1. monoclinic NaBaNbSe4 (sodium barium niobium selenide) [#11], (111) surface plane: ML-r2SCAN+rVV10 VBM depth below vacuum 5.44 eV
2. monoclinic Mn3 O18 Ru1 Te3 Tl2 [#7]: ML-r2SCAN+U and HSE06 static dielectric constant ε0 18.4
3. Bi solute in Ti at 600 K: ML-r2SCAN free energy of solute segregation to grain boundaries -0.38 eV
4. Ir(111) on MgWO4(−111) (wolframite structure): ML-r2SCAN+rVV10 with HSE06 band edges φBn 1.30 eV
5. triclinic RbAgTe (rubidium silver telluride) [#2]: ML-r2SCAN+rVV10 isotope-pure κph at T = 300 K, averaged over directions (BTE, r2SCAN) 0.46 W m-1 K-1
6. hexagonal TaB2 (10-11)/tetragonal GeO2 (110), fit 3: ML-r2SCAN+rVV10 with HSE06 band edges (remark: this method failed a lab check) φBn 0.39 eV
7. In0.125Ga0.875As0.8125P0.1875/AlP0.5Sb0.5 on In0.9625Ga0.0375P(001): ML-HSE06 with spin–orbit coupling (remark: this method failed a lab check) valence band step from AlP0.5Sb0.5 to In0.125Ga0.875As0.8125P0.1875 0.22 eV
8. AgCTeO3F3 (2L): ML-r2SCAN+rVV10 (remark: this method failed a lab check) W_sep 0.280 J m⁻²
9. monoclinic MnBeGaSe3 (manganese beryllium gallium selenide) [#8], selenium vacancy defect (Vac_Se): ML-DD-RSH-CAM (remark: further charges may be stable) acceptor level (0/-1) above Ev 1.81 eV
10. trigonal Pt2Ti3 intermetallic [#164], neutral platinum vacancy defect (Vac_Pt), platinum-rich environment: ML-r2SCAN defect formation energy 3.44 eV
11. melt-quenched amorphous 73.7Ta2O5–24.6GeO2–1.8Bi2O3 (mol%): ML-r2SCAN+rVV10 (remark: a learned potential made the glass) Young modulus 88 GPa
12. LaIr4Sb12 [Im-3], neutral Ir vacancy, Ir-rich: ML-r2SCAN+rVV10 defect formation energy 2.37 eV
13. orthorhombic La3NiPt3 intermetallic [#44]: ML-r2SCAN bare plasma frequency ωpl 3.30 eV
14. orthorhombic Bi1 I1 S1 [#62]: ML-r2SCAN+rVV10 CBM effective mass 0.43 m_0
15. triclinic Li2BiS3 (lithium bismuth sulfide) [#2]: ML-HSE06 high-frequency dielectric constant 6.09
16. body-centered tetragonal In (101)/rhombohedral Sb2TeSe2 (0001): ML-r2SCAN+rVV10 with HSE06 band edges (remark: this method failed a lab check) φBn -0.29 eV
17. Cs2GeOSeS [C2/m]: ML-r2SCAN effective mass of a hole (m*h) 3.9 m_0
18. orthorhombic Na3AgO2 (112) with a tetragonal NiF2 (100) overlayer: ML-r2SCAN+rVV10 with HSE06 band edges valence band step from Na3AgO2 to NiF2 -3.29 eV
19. LaP2 [I41/amd]: ML-r2SCAN, quasi-harmonic to first order direction-averaged linear expansion coefficient αL(300 K) computed with the r2SCAN functional 10.5 ×10⁻⁶ K⁻¹
20. tetragonal FePt (001)/rock-salt MgO (100), fit 2: ML-r2SCAN+rVV10 with HSE06 band edges (remark: this method failed a lab check) φBn 3.75 eV
21. α-FeSi2 on ZnO (0001): ML-r2SCAN interfacial energy -2.08 J m⁻²
22. orthorhombic LiUTiS4 (lithium uranium titanium sulfide) [#74]: ML-r2SCAN K0 58 GPa
23. triclinic C13H15ClV2 [#2]: ML-HSE06 estimated bandgap energy 3.10 eV
24. Re3Lu/amorphous HfO2 gate stack, with 4.5 O/nm² at the interface: ML-r2SCAN (remark: a learned potential made the glass; this method failed a lab check) effective workfunction Φ_eff 3.76 eV
25. monoclinic Fr6InSb3 (francium indium antimonide) [#11]: ML-r2SCAN+rVV10 rigidity modulus 6.9 GPa
26. melt-quenched amorphous Zr0.54Si0.3Hf0.16O1.042N0.639: ML-r2SCAN with HSE06's shift (remark: a learned potential made the glass; this method failed a lab check) estimated optical band gap (Tauc) 3.56 eV
27. VPt/amorphous ZrO2 gate stack: ML-r2SCAN (remark: a learned potential made the glass; this method failed a lab check) effective workfunction Φ_eff 4.27 eV
28. orthorhombic O4 Pb1 Si1 [#65]: ML-r2SCAN static dielectric constant ε0 19.6
29. cubic SrS (100)/cubic KBr (100): ML-r2SCAN+rVV10 (remark: this method failed a lab check) ideal work of separation 0.40 J m⁻²
30. hexagonal TiB2 (0001)/monoclinic MgGeO3 (11-1): ML-r2SCAN+rVV10 (remark: this method failed a lab check) ideal work of separation 3.13 J m⁻²
31. melt-quenched amorphous 73.4SiO2–20.9Ta2O5–5.7P2O5 (mol%): ML-r2SCAN with HSE06's shift (remark: a learned potential made the glass; this method failed a lab check) estimated optical band gap (Tauc) 5.20 eV
32. Ti4P3 on InAlP2 (110): ML-r2SCAN interfacial energy 0.92 J m⁻²